compound, symmetry, method, highest polar longitudinal frequency [cm-1]
CuSbTe2, "Pnma, no. 62", ML-r2SCAN+rVV10 and r2SCAN, 190
La3BeCrS7, "P6_3, no. 173", ML-r2SCAN and HSE06, 536
Fe3PF12, "P-1, no. 2", ML-PBEsol+U, 878
LaLu6Ta7O28, "I-42m, no. 121", ML-r2SCAN and HSE06, 839
Ba3CaMn2O8, "P4mm, no. 99", ML-r2SCAN+U and HSE06, 703
RaBa2PbTe4, "Cmmm, no. 65", ML-r2SCAN meta-GGA, 133
BaV(BO3)2, "R-3, no. 148", ML-r2SCAN+U and HSE06, 1403
Ca3CrO6, "Cmc2_1, no. 36", ML-r2SCAN meta-GGA, 969